Estimates, from a fitted model

For each compound: ML-estimated heat of formation [eV/at.]; ML-estimated average atomic volume [Å³]; ML-estimated bulk modulus K [GPa]; ML-estimated Debye temperature [K]; ML-estimated tensile modulus [GPa]
V<sub>2</sub>Pd<sub>2</sub>O<sub>7</sub>: -1.70, 13.3, 49, 300, 62
NaB<sub>2</sub>Br<sub>6</sub>Cl: -0.97, 29, 9, 130, 11
EuPd: -0.76, 25, 57, 170, 56
CeGa: -0.65, 26, 57, 230, 79
Li16.42Si3.4Ge0.6: -0.25, 16.0, 29, 490, 50
FeAs<sub>1.51</sub>Se<sub>0.49</sub>: -0.32, 15.8, 110, 450, 220
Br1 F2 Na1 O2: -1.10, 15.4, 22, 250, 30
Eu<sub>2</sub>AsI: -1.69, 34, 32, 180, 50